Machine-learning estimates, not calculations

Calculations on a film of WP2 (010) (Cmc21) on TiSe (10-10) (P63/mmc) with surrogate r2SCAN+rVV10 yield a work of separation (WoS) of 0.89 J/m².

With surrogate r2SCAN+rVV10, we obtain for a film of NiAl (111) (Pm-3m) on Ti5Si4 (100) (P41212) a work of separation (WoS) of 4.01 J/m².

With surrogate r2SCAN+rVV10, we obtain for Ce(001) on IrO2(110) (rutile structure) (remark: this method has passed no lab check, and failed one on pairs that react) an interfacial cleavage energy of 5.55 J/m².

With surrogate r2SCAN+rVV10, we obtain for 6H SiC(0001)A on P-3m1 MgCl2(0001) a work of separation (WoS) of 0.23 J/m².